ML-r2SCAN+rVV10 predicts that a film of Pd(111) on ZrN(100) (remark: this method failed a lab check) has a work of separation per unit area of 3.4 J/m^2. ML-r2SCAN+rVV10 gives a film of VH2(111) on Ba2ZnN2(001) (remark: this method failed a lab check) a work of separation per unit area of 0.7 J/m^2. ML-r2SCAN+rVV10 gives a film of Hf5Ge3(10-10) on SrF2(110) (remark: this method failed a lab check) a work of separation per unit area of 1.1 J/m^2. ML-r2SCAN+rVV10 gives a film of HfSiO4(110) on MgGeN2(010) (remark: this method failed a lab check) a work of separation per unit area of 1.2 J/m^2. ML-r2SCAN+rVV10 predicts that a film of Yb3Si5(10-10) on Cr2AlC(0001) (remark: this method failed a lab check) has a work of separation per unit area of 4.0 J/m^2. ML-r2SCAN+rVV10 gives P-4m2 Si3Ge(210) [diamond structure (310)] on Fd-3m Gd2Sn2O7(110) (remark: this method failed a lab check) a work of separation per unit area of 1.6 J/m^2. ML-r2SCAN+rVV10 gives a film of t-ZrO2(001) on Ta3N5(001) (remark: this method failed a lab check) a work of separation per unit area of 1.8 J/m^2. ML-r2SCAN+rVV10 gives a film of CuPN2(101) on Bi2GeTe4(0001) (remark: this method failed a lab check) a work of separation per unit area of 0.7 J/m^2.